Predictions of a model fitted to DFT for materials that may not exist:

ML-r²SCAN shifted to the HSE06 gap run on MgTaO3 [P-3c1] finished: onset of direct absorption at 10 per μm = 2.2 eV
ML-r²SCAN shifted to the HSE06 gap run on PbZn6Pd7F42 [P1] finished: onset of direct absorption at 10 per μm = 3.5 eV
ML-r²SCAN+rVV10 shifted to the HSE06 gap run on LiCeBiTe4 [Imma] finished: onset of direct absorption at 10 per μm = 1.6 eV
ML-r²SCAN+rVV10 shifted to the HSE06 gap run on KAgAt2 [R-3m] finished: onset of direct absorption at 10 per μm = 3.6 eV
ML-r²SCAN+rVV10 shifted to the HSE06 gap run on Te20Mo15S6O4 [P-6m2] finished: onset of direct absorption at 10 per μm = 1.6 eV
ML-r²SCAN shifted to the HSE06 gap run on Rb2BaV2O7 [C2/m] finished: onset of direct absorption at 10 per μm = 5.3 eV
ML-r²SCAN+rVV10 shifted to the HSE06 gap run on C26H20CoN10S2 [C2/m] finished: onset of direct absorption at 10 per μm = 5.1 eV
ML-r²SCAN+rVV10 shifted to the HSE06 gap run on PaNb2I12F3 [I4/m] finished: onset of direct absorption at 10 per μm = 1.8 eV
ML-r²SCAN+U shifted to the HSE06 gap run on CaMn4O8 [C2/m] finished: onset of direct absorption at 10 per μm = 3.9 eV
ML-r²SCAN shifted to the HSE06 gap run on CsKH2 [P4/nmm] finished: onset of direct absorption at 10 per μm = 4.2 eV
ML-r²SCAN shifted to the HSE06 gap run on Ag2CaCl4 [Cmmm] finished: onset of direct absorption at 10 per μm = 5.3 eV
ML-r²SCAN+rVV10 shifted to the HSE06 gap run on GaHg2Te3AuI4 [Cc] finished: onset of direct absorption at 10 per μm = 1.9 eV
ML-r²SCAN shifted to the HSE06 gap + spin-orbit coupling run on ordered Cs0.4K0.1Rb0.4Na0.1Cl [R-3m] finished: onset of direct absorption at 10 per μm = 6.8 eV
ML-r²SCAN shifted to the HSE06 gap run on Ba2Ca3Zn3Ge7O20 [Imma] finished: onset of direct absorption at 10 per μm = 3.7 eV
ML-r²SCAN+rVV10 shifted to the HSE06 gap run on Li2SnCl6 [P-31m] finished: onset of direct absorption at 10 per μm = 4.8 eV
ML-r²SCAN+U shifted to the HSE06 gap run on AgInV2O7 [C2] finished: onset of direct absorption at 10 per μm = 3.6 eV